- trigonal PbIn2(TeO3)4 [No. 150]: ML-r²SCAN+U effective mass (holes) 5 m_0